Estimates from a network trained on simulations for known or invented materials

| compound | symmetry | system | functional | remark | result |
|---|---|---|---|---|---|
| ZnO(0001)–Sm interface | - | - | ML-r2SCAN with HSE06 band edges | this method failed a lab check; 4f levels left out | p-type SBH 2.8 eV |
| C₂₄H₁₈Cu₂I₂N₄O₃ | C2, monoclinic | - | ML-r2SCAN with spin–orbit coupling | - | r2SCAN+SOC band gap 1.3 eV |
| AgRuCl₆ | P4₂/m, tetragonal | - | ML-r2SCAN+U+rVV10 | - | electron effective mass along [001] 4 m₀ |
| AcPO₄ | Cmmm, orthorhombic | - | ML-r2SCAN | - | hole effective mass along the c axis 2.5 m₀ |
| FeAl3Zn | C2/m | - | ML-r2SCAN | - | product of resistivity and mean free path 27 ×10⁻¹⁶ Ω m² |
| ScRuIn₂ | Cmcm, orthorhombic | - | ML-r2SCAN | - | Fermi-level spin polarization 6 % |
| Fe₂Pd₃Pt₃Au₈ | R3̄m, rhombohedral | - | ML-r2SCAN | - | reflectivity for light of wavelength 633 nm 66 % |
| MgSnF6 | P-31c | - | ML-r2SCAN shifted to the HSE06 gap | - | estimated absorption edge offset above E_g 0.14 eV |
| Li₂ScGdO₄ | P3̄m1, trigonal | - | ML-r2SCAN shifted to the HSE06 gap | - | optical anisotropy Δn in the long-wavelength limit 0.09 |
| BaSn₂As₂ | R3̄m, rhombohedral | - | ML-r2SCAN+rVV10 | - | longitudinal acoustic velocity 3.9 km/s |
| Cr₃Cu₃Pd | P4/mmm, tetragonal | - | ML-r2SCAN | - | net magnetization 0.01 T |
| TaP(001) deposited on NaErS₂(101̄4) | - | - | ML-r2SCAN+rVV10 | - | dipole-induced potential shift at the interface 1.6 eV |
| SnGe₂O₆ | C2/c, monoclinic | calculated at 300 K | ML-r2SCAN | - | c-axis phonon thermal conductivity k_ph 7 W m-1 K-1 |
| AgCuZnAu | P4mm | - | ML-r2SCAN | - | ε_2 at 633 nm 3 |
| CaVSi₂O₇ | C2, monoclinic | - | ML-r2SCAN+U | - | electron DOS effective mass 7 m₀ |
| Pb(111)/Ta-terminated Ta₂N(101̄1) interface | - | - | ML-r2SCAN+rVV10 | - | film–substrate separation 1.7 Å |